Estimates, from a fitted model

Each compound, then its ML-estimated forbidden gap [electron volts]
Sn₄Ag₆Sr₃S₁₄, 1.6
Ga₄GeS₇, 3.2
Al₂HfNa₂Se₆, 2.5
Sc₄Eu₃Te₉, 0.9
InAlS₃, 2.8
HC₃O₃Cl, 3.5
Dy5O2NS4, 2.6
B₀.₈₅Ga₀.₁₅As₀.₆Sb₀.₄ (F-43m, cubic), 1.4
BiRbCs₂Cl₆, 3.3
Cu₅.₉Au₀.₁AsS₅Cl, 1.5
BaSbPO, 1.0
VAgH2I2O9, 2.3
CuGd₄C₂Br₃ (P2₁/m, monoclinic), 0.59
Li₂SiO₂(OLa)₂·4H₂O (P-1, triclinic), 5.9
Zn₁.₁Fe₁.₈Ge₀.₀₇₅Si₀.₀₂₅O₄, 2.1
Mg₀.₆₁Cu₀.₃₉WO₄, 2.4
Ba₀.₇Sr₀.₃C₂, 3.2
Cs₀.₇₅Rb₀.₂₅Cd₄Al₅Se₁₂, 2.7
Al2GaN2.3As0.7, 2.8
Ba₃Fe₀.₀₂In₁.₉₈P₄O₁₆, 3.6
Mg₀.₀₅Zn₀.₉₅CN₂, 4.2
FeMgP₂O₇, 3.6
Mg0.91Sn0.09O, 6.1
Li0.55Na0.45AsO2, 4.2